Approximate values from a learned model (not simulated directly)

We ran ML-r2SCAN on MnAu₄Zn₂ (I4/mmm, No. 139) and found that its bulk modulus B_0 is 125 GPa.